Surrogate-model predictions

| compound | symmetry | case | functional | remark | result |
|---|---|---|---|---|---|
| zinc-blende ZnS | - | N_i defect with a single Cl atom replacing S as its nearest neighbour | estimated HSE06 | shallow levels aren't counted | (+1/0) level measured from the valence band maximum 0.63 eV |
| Au | Fm-3m | tin hopping via vacancies, fcc, on Au's site, paired with a vacancy of Au | ML-estimated r2SCAN | - | activation energy for migration 0.66 eV |
| tungstenite (WS2) | P63/mmc | Mo occupying one W site next to substitutional Se on the S site | ML-HSE06 | - | binding energy (positive if they attract) (between neutral defects) -0.1 eV |
| zircon-type ZrSiO4 | - | nearest-neighbor pair of Ta in place of one Si atom and a B atom occupying a Si site | ML-predicted HSE06 | shallow levels aren't counted | +2/+1 thermodynamic level below the CBM 6.22 eV |
| cubic InP | F-43m | first-neighbour pair formed by N at a site normally held by P and Ta on the In sublattice | ML-HSE06 | - | binding energy (positive if they attract) (between neutral defects) 0.34 eV |
| silicon | - | Sr(i) with charge +2 | ML-estimated r2SCAN | - | energy barrier for diffusion (excluding formation) 1.39 eV |
| zinc-blende GaAs | - | Hf replacing a Ga atom paired with a Ni atom at an interstitial site | ML-predicted HSE06 | - | binding energy at E_F = the valence band's top -0.17 eV |
| quartz-type GeO2 | - | Mo_i in the 0 charge state | ML-estimated HSE06 | - | migration barrier 1.51 eV |
| bulk 2H-WSe2 | - | complex of the Ga_W substitutional defect and one Li atom in an interstitial position at nearest-neighbour separation | estimated HSE06 | - | binding energy, neutral complex from neutral partners 1.8 eV |
| 3C-SiC | F-43m | extra Fe atom between lattice sites in the first coordination shell of Li at an interstitial site | estimated HSE06 | - | pair binding energy (Fe_i(0) + Li_i(+1) → Fe_i–Li_i(+1)) 0.33 eV |
| rutile SnO2 | - | N in place of one O atom paired with a H_i interstitial | estimated HSE06 | shallow levels aren't counted | transition level above valence band (+1/0) 1.03 eV |
| wurtzite GaN | - | single N interstitial adjacent to interstitial Be | surrogate HSE06 | - | binding energy of the +1 complex 2.66 eV |
| β-Ga2O3 | C2/m | N on O's site next to interstitial O | ML-predicted HSE06 | shallow levels aren't counted | +1/0 thermodynamic level (from VBM) 2.22 eV |
| Al2O3 | C2/m | migration of interstitial selenium, θ-phase, charge 0 | ML-predicted HSE06 | - | diffusion barrier 0.33 eV |
| ZnTe | F-43m | complex of K substituting for Zn and substitutional Ni on the Zn sublattice | surrogate HSE06 | - | binding energy with pair and constituents neutral 0.33 eV |
| Y2O3 | Ia-3 | W migration by the interstitial mechanism, bixbyite, charge 0 | estimated HSE06 | - | long-range migration barrier 1.78 eV |
| bixbyite In2O3 | Ia-3 | C at a site normally held by O adjacent to Ba on the In sublattice | estimated HSE06 | - | complex binding energy with E_F at the conduction band's bottom 1.26 eV |
| wurtzite ZnO | - | nearest-neighbor pair of a Cu atom at an interstitial site and substitutional Ca on the Zn sublattice | ML-estimated HSE06 | - | binding energy (positive if they attract) (between neutral defects) 0.17 eV |
| rock-salt ZrN | - | Lu_Zr-V_Zr pair | ML-predicted r2SCAN | - | diffusion barrier 4.18 eV |
| β-Si3N4 | - | Fe on Si's site next to Mg on Si's site | ML-estimated HSE06 | - | energy lowering upon pairing, Fe_Si(-1) + Mg_Si(-1) → Fe_Si–Mg_Si(-2) 0.29 eV |
| rhombohedral LaAlO3 | - | first-neighbour pair formed by Mg on the La sublattice and one Si atom in place of a host La atom | ML-HSE06 | - | binding energy for Mg_La(0) + Si_La(+1) → Mg_La–Si_La(+1) 0.56 eV |
| litharge-type SnO | - | interstitially diffusing W in the +3 charge state | ML-predicted r2SCAN | - | migration barrier 1.27 eV |
| HfZrO4 | Pc | C_i defect adjacent to Zn on the Hf sublattice, an ordered alloy | ML-HSE06 | - | binding energy (positive if they attract) (Zn_Hf(-2) + C_i(+1) → Zn_Hf–C_i(-1)) 1.5 eV |
| InGaZnO4 | P2/m | Cd_Ga-Fe_i complex, an ordered alloy | surrogate HSE06 | - | pair binding energy at total charge +2 1.52 eV |